Compound  Theory  Interface energy [J/m²]
NiAs2 on GaN(000-1)  ML-DFT (r2SCAN)  1.8
Mg3La on 4H-SiC(000-1)  ML-DFT (r2SCAN)  1.1